Provenance: each value below was estimated by a machine-learned model emulating the named method, and none was calculated or measured. Some random noise has been added.

[surrogate HSE06] The binding energy (positive if they attract) (between neutral defects) for substitutional Y paired with substitutional Au in diamond cubic silicon (Fd-3m, #227) is 2.01 eV.
In the case of an interstitial Ni atom sitting between the Pd film and the Si(110) surface (remark: an idealized interface), the segregation energy per dopant atom from surrogate r2SCAN is -1.3 eV.
The table lists the surrogate r2SCAN work of separation (relaxed separated slabs minus the joined interface, per unit area, with the impurity on its preferred side) for Bi(0001) on Sc-terminated aluminium diboride-type ScB₂(0001) with N at a dose of 1.3e15 cm^-2 where the two meet (remark: not checked against measurements) as 0.2 J m⁻².
Question: For one vanadium atom in an interstitial position added to a vacancy with one Sb on neighbouring lattice sites in germanium (remark: all defects neutral), what is the stepwise interstitial binding energy in surrogate HSE06? Answer: 3.0 eV.
In surrogate r2SCAN, the relaxed work of separation associated with the Bi(0001)/MgB-terminated aluminium diboride-type MgB₂(101̄4) stack with O at 2/3 monolayer coverage between the layers (remark: not checked against measurements) is 0.5 J m⁻².
The table lists the surrogate HSE06 binding energy of the complex (isolated defects minus complex) for neutral defects for the Bi_O–Znᵢ pair in alpha-quartz SiO₂ as 3.5 eV.
The relaxed work of separation (impurity left on the energetically preferred surface) obtained with surrogate r2SCAN for Li-terminated γ-LiAlO2-type LiAlO₂(101) covered first with an amount of N equivalent to 0.19 ML and then with Pt(001) (remark: not checked against measurements) is about 0.6 J m⁻².
Our surrogate r2SCAN estimate of the best-site segregation energy (interface minus semiconductor interior) for an interstitial Fe atom at the boundary between Si(110) and a film of BaGe₆ (remark: an idealized interface) is about -0.7 eV.
With the surrogate r2SCAN+rVV10 functional, the relaxed film-substrate work of separation for Sn(100) bonded to rock salt-type HfN(001) with 7.1e14 H atoms per square centimetre in between (remark: this method has passed no lab check, and failed one on pairs that react) works out to about 1.3 J m⁻².
According to surrogate r2SCAN, the separation energy per unit area (after relaxation, impurity kept on the side that minimizes the energy) for the In(101)/anti-anatase-type Mo₂N(100) stack with 1.3e15 N atoms per square centimetre between the layers (remark: not checked against measurements) equals 0.1 J m⁻².
Within surrogate HSE06, the association energy for neutral defects (> 0 is attractive) for a complex of a substitutional Au dopant and interstitial Ru (Au<sub>Ge</sub>–Ru<sub>i</sub>) in Ge comes to about 1.1 eV.
Method: surrogate r2SCAN; property: segregation energy per dopant atom; structure: substitutional Te on the Si site placed at the Yb-on-Si(110) interface (remark: an idealized interface); value: about -2.8 eV.
